Surrogate-model predictions for possibly hypothetical materials:

amorphous Si0.64Al0.36O1.11N0.47 by ML-r²SCAN (remark: a learned potential made the glass) → predicted Eg including tail states 3.71 eV
amorphous Se38S27As23Ga12 by an ML model of a learned potential → density ρ 3.85 g/cm3
selenium in nickel at 700 K by ML-r²SCAN → grain boundary segregation free energy -0.89 eV
Pd16Mn3Sc7F14 (10-1) [Cm] by ML-r²SCAN+rVV10 → surface formation energy 1.03 J/m²